Estimated by a model fitted to DFT

{"compound": "Zn(0001) on Ta-ended Ta2AlC(0001) (211 MAX structure)", "method": "ML-estimated r²SCAN+rVV10", "remark": "this method has passed no lab check, and failed one on pairs that react", "separation work [J m-2]": 3.54}
{"compound": "P2/c ScNbO4(110) on P2/c ScTaO4(110)", "method": "ML-estimated r²SCAN+rVV10", "ideal work of separation (W_sep) [J m-2]": 2.93}
{"compound": "orthorhombic Ni₃B(010)/cubic YH₂(110) junction", "method": "ML-estimated r²SCAN+rVV10", "ideal work of separation (W_sep) [J m-2]": 2.9}
{"compound": "bct In(001)/cubic Sc₃InN(110) junction", "method": "ML-estimated r²SCAN+rVV10", "ideal work of separation (W_sep) [J m-2]": 1.78}